Machine-learning estimates for real and hypothetical materials (not calculations):

| Formula | Space group | Functional | HSE06-D4 adsorption energy of HCOO [eV] |
|---|---|---|---|
| CaZn$_{12}$(0 0 1) slab | I4/mmm, #139 | an ML model of the study of adsorption in HSE06+D4 (starting from r2SCAN+rVV10's structures) | -2.6 |